Task: estimate the ML-HSE result for Cr on Bi's site in BaBiSbO6 (P-31c) (remark: further charges may be stable).
Answer: acceptor ionization energy (0/1−) 2.18 eV

Task: estimate the ML-r2SCAN+rVV10 with HSE06 band edges result for Te on Hg's site in Zn2HgTe3 (Cc) (remark: further charges may be stable).
Answer: acceptor ionization energy (0/1−) 1.16 eV

Q: What does ML-DD-RSH-CAM give for the Li(Sr) defect in SrGa2Ge2O8 (P2_1/c) (remark: further charges may be stable)?
A: The acceptor ionization energy (0/1−) is 2.77 eV.

Task: estimate the ML-HSE result for the Se(Be) defect in beryllium selenide (P6_3mc) (remark: further charges may be stable).
Answer: acceptor ionization energy (0/1−) 2.28 eV

Q: What does ML-HSE give for the H(i) defect in dicalcium plumbide (Pnma) (remark: further charges may be stable)?
A: The acceptor ionization energy (0/1−) is 0.00 eV.

Q: What does ML-r2SCAN with HSE06 band edges give for the Sn(S) defect in Ga2SnS (I-42d) (remark: further charges may be stable)?
A: The acceptor ionization energy (0/1−) is 0.41 eV.

Q: What does ML-r2SCAN with HSE06 band edges give for the Pb(Bi) defect in Bi2Ge3O9 (P6_3/m) (remark: further charges may be stable)?
A: The acceptor ionization energy (0/1−) is 1.22 eV.

Q: What does ML-HSE give for the In(V) defect in indium vanadate (P1) (remark: further charges may be stable)?
A: The acceptor ionization energy (0/1−) is 1.62 eV.

Task: estimate the ML-DD-RSH-CAM result for the Zn(S) defect in MgZn7CuAsS10 (P2/m) (remark: further charges may be stable).
Answer: acceptor ionization energy (0/1−) 1.95 eV

Task: estimate the ML-HSE result for the As(N) defect in Ca5AsN5 (Pbcm) (remark: further charges may be stable).
Answer: acceptor ionization energy (0/1−) 2.13 eV

Task: estimate the ML-HSE result for the C(N) defect in Sr4MnSi2BiN7 (Fddd) (remark: further charges may be stable).
Answer: acceptor ionization energy (0/1−) 0.77 eV

Task: estimate the ML-HSE result for the v(S) defect in Cu2CdHfS4 (I-4) (remark: further charges may be stable).
Answer: acceptor ionization energy (0/1−) 2.27 eV

Task: estimate the ML-r2SCAN with HSE06 band edges result for C on Sb's site in ZrRhSb (F-43m) (remark: further charges may be stable).
Answer: acceptor ionization energy (0/1−) 0.27 eV

Q: What does ML-r2SCAN+rVV10 with HSE06 band edges give for the Li(Ca) defect in Ca2MgAs2 (Cmc2_1) (remark: further charges may be stable)?
A: The acceptor ionization energy (0/1−) is 0.06 eV.

Q: What does ML-DD-RSH-CAM give for the Y(i) defect in yttrium bromide (P-3c1) (remark: further charges may be stable)?
A: The acceptor ionization energy (0/1−) is 5.98 eV.

Q: What does ML-HSE give for the H(S) defect in AgMg2GaS4 (I-42m) (remark: further charges may be stable)?
A: The acceptor ionization energy (0/1−) is 2.23 eV.

Task: estimate the ML-HSE result for the I(Te) defect in Cd4TeSe3 (R3m) (remark: further charges may be stable).
Answer: acceptor ionization energy (0/1−) 1.31 eV

Q: What does ML-HSE give for Ni on Rh's site in Rh2O3 (Pbcn) (remark: further charges may be stable)?
A: The acceptor ionization energy (0/1−) is 0.58 eV.

Q: What does ML-r2SCAN with HSE06 band edges give for the Se(N) defect in calcium azide (Fddd) (remark: further charges may be stable)?
A: The acceptor ionization energy (0/1−) is 2.73 eV.

Q: What does ML-r2SCAN+rVV10 with HSE06 band edges give for the Mo(i) defect in molybdenum ditelluride (P6_3/mmc) (remark: further charges may be stable)?
A: The acceptor ionization energy (0/1−) is 1.01 eV.

Task: estimate the ML-r2SCAN with HSE06 band edges result for the Mg(Al) defect in Ag2Al2SeS3 (C2) (remark: further charges may be stable).
Answer: acceptor ionization energy (0/1−) 0.37 eV

Q: What does ML-DD-RSH-CAM give for the Li(Cd) defect in CdIn2GeAs4 (I-42m) (remark: further charges may be stable)?
A: The acceptor ionization energy (0/1−) is 0.00 eV.

Q: What does ML-DD-RSH-CAM give for C on O's site in Ti(SeO3)2 (P21/c) (remark: further charges may be stable)?
A: The acceptor ionization energy (0/1−) is 3.87 eV.

Task: estimate the ML-r2SCAN+rVV10 with HSE06 band edges result for Mg on Ga's site in Ga4GeSb2Te (I-42m) (remark: further charges may be stable).
Answer: acceptor ionization energy (0/1−) 0.01 eV